These calculated values have been blurred a little, so none is exact

approximate r2SCAN predicts that C atom at an interstitial site in the -2 charge state in ZrO2 (P21/c) (monoclinic) has an energy barrier for diffusion (excluding formation) (within the (1 0 0) plane) of 2.08 eV.
approximate r2SCAN predicts that Sn interstitial in the 0 charge state in HfO2 (Pca21) (polar orthorhombic) has a hopping barrier for long-range diffusion (along [1 0 0]) of 1.73 eV.
approximate r2SCAN predicts that interstitially diffusing F carrying total charge -1 in bixbyite Y2O3 has an energy barrier for diffusion (excluding formation) (in all three dimensions) of 1.95 eV.
approximate r2SCAN predicts that the +1 state of H(i) in wurtzite ZnO has a migration barrier (in all three dimensions) of 0.51 eV.
approximate r2SCAN gives S_O + V_O complex in charge state 0 in hexagonal La2O3 (remark: At the highest saddle the closed shell isn't the lowest electronic state; In r2SCAN a state with 2 unpaired electrons is lower at the lowest form or the saddle, and no path was calculated in it) an energy barrier for diffusion (excluding formation) (within the (0 0 1) plane) of 2.87 eV.